Estimated by a model fitted to DFT

Q: What does ML-r²SCAN+rVV10 give for Ga(010) deposited on Ta2O5(110) (remark: this method failed a lab check: a work of adhesion's change between two substrates)?
A: The work of separation is 0.91 J/m².

Task: estimate the ML-r²SCAN+rVV10 result for cubic ZrRu(100)/tetragonal PbBrF(001) (remark: this method failed a lab check: work of separation).
Answer: work of separation 1.57 J/m²

Q: What does ML-r²SCAN+rVV10 give for orthorhombic Cu2GeTe3(010)/hexagonal MoP(0001)?
A: The work of separation is 2.75 J/m².

Q: What does ML-r²SCAN+rVV10 give for Immm K2PtS2(001) on I4/mmm OsAl2(001)?
A: The work of separation is 0.33 J/m².